Estimates from a network trained on simulations for real and hypothetical materials

AlGaLaPt in P-6m2, hexagonal was studied in ML-DFT-r2SCAN, where its states at the Fermi level equals 0.646 per eV per atom. AgHf8 in I4/mmm, tetragonal was studied in ML-DFT-r2SCAN, where its states at the Fermi level equals 1.09 per eV per atom. V3Fe6Ni2P20 in P2/m was studied in ML-DFT-r2SCAN, where its states at the Fermi level equals 0.160 per eV per atom. Within ML-DFT-r2SCAN, Al4CoU in P-62m, hexagonal is found to have a states at the Fermi level of 0.490 per eV per atom. Cu19Ge12Sr5 in P-62m, hexagonal was studied in ML-DFT-r2SCAN, where its states at the Fermi level equals 0.356 per eV per atom. Within ML-DFT-r2SCAN, Al4Ir3RhY2 in P-4m2, tetragonal is found to have a states at the Fermi level of 0.431 per eV per atom. Sr6Mg2Sc10In7Ga2 in P63/mcm was studied in ML-DFT-r2SCAN, where its states at the Fermi level equals 0.563 per eV per atom. Within ML-DFT-r2SCAN, MnNY3 in Cmcm, orthorhombic is found to have a states at the Fermi level of 0.542 per eV per atom. AgMgTe4 in P2/m, monoclinic was studied in ML-r2SCAN+rVV10, where its states at the Fermi level equals 0.438 per eV per atom. Within ML-DFT-r2SCAN, Co4Sn6Zr in I-42m, tetragonal is found to have a states at the Fermi level of 0.528 per eV per atom. Within ML-DFT-r2SCAN, HfTaNi2Ge4 in P4mm is found to have a states at the Fermi level of 0.346 per eV per atom. AgCMo6 in R-3, rhombohedral was studied in ML-DFT-r2SCAN, where its states at the Fermi level equals 0.671 per eV per atom. Within ML-DFT-r2SCAN, NbPd2Pt2 in Cccm, orthorhombic is found to have a states at the Fermi level of 0.541 per eV per atom. LaNi2Zn10 in Fmmm was studied in ML-DFT-r2SCAN, where its states at the Fermi level equals 0.442 per eV per atom. Within ML-DFT-r2SCAN, C16InLu7Ta10 in Im-3, cubic is found to have a states at the Fermi level of 0.253 per eV per atom. Within ML-DFT-r2SCAN, Ca2Zn5Ag5Pd2O2 in P21/m is found to have a states at the Fermi level of 0.254 per eV per atom.